ML estimates for known or invented materials (not simulated directly)

According to ML-DFT (r2SCAN), ZrIrZn2 intermetallic in No. 59 has an intraband plasma frequency of 4.2 eV.

According to ML-DFT (r2SCAN), Sr2Co15Cu2 intermetallic in No. 164 has an intraband plasma frequency of 4.0 eV.

At the ML-DFT (r2SCAN) level, Y3NiIn5 in P-62m shows an intraband plasma frequency of 2.7 eV.

According to ML-DFT (r2SCAN), the calcium scandium vanadium silicide CaSc4V3Si5 in No. 128 has an intraband plasma frequency of 1.3 eV.